## C₂La₅Si₂ [Pbam]
ML-r2SCAN results
absorption of a small sphere in water (400 to 700 nm): 16.0 μm²/μm³

## H12RhC13N3Cl [P-1]
ML-r2SCAN + spin-orbit coupling results
conduction spin splitting: 0.0 meV

## BaBe₄Ir₄Mn₄Sm₂ [P4₂/n]
ML-r2SCAN results
resistivity times mean free path along best axis: 28.2 ×10⁻¹⁶ Ω m²

## AgBiFe4S8 [F-43m]
ML-r2SCAN results
longitudinal sound speed: 4.79 km/s

## Cu₂W₃ [R3̄]
ML-r2SCAN results
daylight through a 10 nm film: 16.0 %

## Ni₁₈Rh₂RuV₃ [Amm2]
ML-r2SCAN results
wavelength (dip in reflectance): 533 nm

## Cr₃Fe₆NiZn₄ [I4mm]
ML-r2SCAN results
Poisson ratio: 0.298

## Al₂AsCs₃InP₃ [P2₁]
ML-r2SCAN and r2SCAN+rVV10 results
electronic polarisability: 43.3 Å³ per formula unit

## Br₂IIn [P1̄]
ML-r2SCAN+rVV10 results
predicted least direct gap with spin-orbit coupling: 2.37 eV

## Al₃InPdTaZr₆ [R3m]
ML-r2SCAN results
Young's modulus: 114 GPa

## Tl3Y2ScS6 [C2/m]
ML-r2SCAN+rVV10 results
predicted least direct gap: 2.15 eV

## Hf₇O₁₆Ra₂ [R3̄], native oxygen interstitial
ML-HSE06 results
remark: further charges may be stable
transition level below conduction band (+1/0): 4.90 eV

## VO(PO4) [P4/n], As on O's site
ML-HSE06 results
remark: further charges may be stable
transition level below conduction band (0/-1): 0.81 eV

## Mg4PdSi2 [R-3m]
ML-r2SCAN results
bulk over shear modulus: 2.13

## Cu₂O₄Si [Pbca]
ML-r2SCAN results
electronic polarisability: 8.9 Å³ per formula unit

## SiSb4S8 [F-43m], Si vacancy, in the growth that favours it most
ML-r2SCAN+rVV10 with HSE06 band edges results
remark: further charges may be stable
formation energy with Fermi level at valence band top (charge +2): 0.24 eV

## BrLaO₇Pb₆ [Cmcm]
ML-HSE06 results
predicted band gap with spin-orbit coupling: 2.64 eV

## Hf₂N [P3̄1m]
ML-r2SCAN results
hydrostatic bulk modulus: 203 GPa

## Y4Au2PtIn [R-3m]
ML-r2SCAN results
wavelength (dip in reflectance): 508 nm

## Ga₂InP₃ [Cc]
ML-r2SCAN+rVV10 results
vibrational free energy (50 K): 43.5 meV/atom

## AgIr₂Y₂ [Immm]
ML-r2SCAN results
interband ε2 (1.5 eV): 19.8

## C₁₄H₉ClBr₄O₂ [C2]
ML-r2SCAN+rVV10 shifted to the HSE06 gap results
efficiency of an ideal solar cell 0.5 μm thick by direct absorption: 0.0 %

## Hf₄Mg₂Zr [I4/mmm]
ML-r2SCAN results
interband ε2 (3 eV): 13.6

## AlSnWZnZr₂ [P3₂12]
ML-r2SCAN results
Young's modulus: 185 GPa